## non-crystalline Te-As-S (28 at.% As and 7 at.% S, balance Te)
an ML model of a learned potential results
density ρ: 5.37 g cm⁻³